Estimates from a network trained on simulations for known or invented materials (not simulated directly)

Q: What does ML-DD-RSH-CAM give for thallium incorporated on the strontium sublattice in Sr2GaInSe5 (Cmc21, orthorhombic) (remark: further charges may be stable)?
A: The ε(+1/0) − Ev is 0.73 eV.